Machine-learning estimates for possibly hypothetical materials (not calculations).

SrY4Al4TiO15 (Cmmm) by ML-DFT-r2SCAN -> characteristic Debye temperature Θ 732 K
BaPdGaGe2 (I-4m2) by ML-DFT-r2SCAN -> characteristic Debye temperature Θ 250 K
CuSi15B8P8 (C2) by ML-DFT-r2SCAN -> characteristic Debye temperature Θ 753 K
Ca3ZnO4 (P4/mmm) by ML-DFT-r2SCAN -> characteristic Debye temperature Θ 614 K